Estimates, from a fitted model

# ML-estimated volume per atom [Å³/atom]; ML-estimated characteristic Debye temperature [K]; ML-estimated total thermal conductivity [W/(m K)]
MgGa2SnAs4: 25 298 6.1
As₇LaSn₆Sr₃: 27 238 1.09
PrRh₃O: 15.2 277 15.8
La₃Cu₅: 22 192 17.2
triclinic BaAl₂H₁₂C₂O₁₄ (P1̄): 9.1 436 1.28
AgSe₂: 23 186 5.9
BaMgSiS₄: 24 275 1.23
La₂SrSnO₆: 15.0 407 2.40
BaSr₃(ZrO₃)₄: 14.1 539 3.32
RbYAs₂O₇: 16.3 331 2.04
LuNi₂H₈Os: 7.8 366 6.5
CuH7C4SN2Br: 11.6 248 1.40
HGd(SO4)2: 11.9 373 2.70
Nd₃Zn₂As₃O₁₄: 13.1 401 2.22
Sr0.7Ba0.3Ga2Si2O8 (C2/c): 14.0 429 2.30
cubic Na₃VP₃S₉N (P2₁3): 22 260 1.17
H₄Ru₂FeBr₆C₆O₈: 18.6 178 2.12
Nd₅B₆Ru₂: 16.4 331 5.2
SrMnB2O5: 11.5 453 2.77
AgIn₃H₆SN₂: 14.4 218 1.33
EuBa₂Fe₂ClO₆: 16.3 313 3.17
NaSrAsSe4: 28 188 0.95
Al3Fe3Co7Ge2O20: 10.2 583 4.49
Tm₀.₅Y₀.₅P: 22 378 5.3